Ge–Se–S glass (15 at.% Ge, 79 at.% Se and 6 at.% S) by ML-HSE06 (remark: a learned potential made the glass) → estimated gap without tail states 2.37 eV
Zr$_4$Ti$_4$Ga$_3$Ag$_3$ (010) (Pnma) by ML-RPBE → adsorption energy of H by RPBE -0.90 eV
amorphous SiO2/HfO2 with an oxide layer of 50% Ta and 50% Zr by ML-r2SCAN (remark: a learned potential made the glass; this method failed a lab check; the HfO2 is largely crystalline) → threshold shift -0.116 V
Ca$_{12}$YMg$_9$TiMn$_2$ (P4/mmm) by ML-r2SCAN → shear modulus 16.7 GPa
Ba$_2$Sr$_2$BeO$_5$ (P$\bar{3}$m1), O interstitial by ML-HSE06 (remark: further charges may be stable) → transition level above valence band (0/-1) 2.00 eV
ML phosphorene supported on Ni(100) by ML-r2SCAN+rVV10 with HSE06 band edges (remark: this method failed a lab check) → electron barrier 0.52 eV
interface of Na$_{0.5}$Ag$_{0.5}$TaO$_3$ with NaTaO$_3$ (substrate: Sr$_{0.5}$Ca$_{0.5}$TiO$_3$(001)) by an ML model of a dielectric-dependent hybrid + SOC (remark: this method failed a lab check) → hole barrier from the first layer into the second 0.99 eV
Ba3Am2O7 (I4/mmm), (112) surface by ML-r2SCAN → work function 2.71 eV
Cd(0001)/Ca-terminated CaZrO$_3$(010) interface by ML-r2SCAN+rVV10 with HSE06 band edges → electron barrier 2.12 eV
Zr$_6$Nb$_6$InC$_5$ (P6$_3$/mmc) by an ML model of the bands' velocities (r2SCAN, with PBEsol's spin-orbit correction) → plasma energy in r2SCAN 2.35 eV
Al4GeO8 (F-43m), (210) surface, from the bulk band edges by ML-r2SCAN → ionization potential 7.87 eV
Y$_2$Ru$_3$Cu (0001) (R$\bar{3}$m) by ML-PBEsol → work function 2.86 eV